Machine-learning estimates for real and hypothetical materials (not simulated directly):

ML-r2SCAN run on Ga10Y11 (I4/mmm) finished: electronic density of states N(EF) with SO coupling = 0.437 per eV per atom